Task: estimate the ML-r2SCAN on a learned potential's paths result for migration of the Zn interstitial in Zn2Ca (P6_3/mmc) (path: the easiest).
Answer: migration barrier 0.10 eV

Task: estimate the ML-r²SCAN result for nitrogen in molybdenum at 800 K.
Answer: free energy of segregation to grain boundaries -2.10 eV

Q: What does ML-HSE give for AuSF (R-3)?
A: The electronic permittivity is 5.25.

Q: What does ML-r²SCAN give for the (010) surface of Mg8Pd23WO32 (Imm2)?
A: The work function is 4.42 eV.

Q: What does ML-r²SCAN give for a neutral missing Al atom in AlKH4 (Pnma) (Al-rich)?
A: The defect formation energy is 2.74 eV.

Task: estimate the ML-r²SCAN result for Cu5In2Ni2Nd3 (Cmmm).
Answer: shear modulus 34.2 GPa

Q: What does ML-r²SCAN give for Ga2CoSr (Cmcm)?
A: The plasma energy in r2SCAN is 3.09 eV.

Task: estimate the ML-r2SCAN+rVV10 result for Mg3Se2S (I-4m2).
Answer: mean lattice thermal conductivity with one isotope of each element at 300 K by the Boltzmann equation in r2SCAN 16.9 W/(m K)

Task: estimate the ML-HSE06 with spin–orbit coupling result for the AlxGa1−xAs (x = 0.0625)/AlxGa1−xP (x = 0.1875) heterojunction (substrate: GaAs(001)) (remark: this method failed a lab check).
Answer: hole barrier from the first layer into the second 0.36 eV

Q: What does ML-r2SCAN+rVV10 give for Sn18As10Se72 glass (at.%) (remark: a learned potential made the glass)?
A: The density is 4.67 g/cm³.

Q: What does ML-r²SCAN give for Np3P3Se8S4 (I-4)?
A: The energy of formation is -0.97 eV/atom.

Task: estimate the ML-r²SCAN result for La4Y2Ni2B9Pt (P2/m).
Answer: shear modulus 60 GPa